{"formula": "Sr2Ti2O5", "sg": "Pbam", "xc": "ML-r2SCAN+U", "resistivity times mean free path along best axis [×10⁻¹⁶ Ω m²]": 95}
{"formula": "Ti8OsNi3", "sg": "P4/mmm", "xc": "ML-r2SCAN meta-GGA", "lowest plasma frequency [eV]": 2.6}
{"formula": "Cu₂MnAlSe₂S₂", "sg": "P1", "case": "at 300 kelvin", "xc": "ML-r2SCAN meta-GGA", "tunnelling percent of conductivity": 1}
{"formula": "NaLuSe2", "sg": "R-3m", "case": "at 300 K", "xc": "ML-r2SCAN+rVV10", "lattice thermal conductivity [W/(m K)]": 4}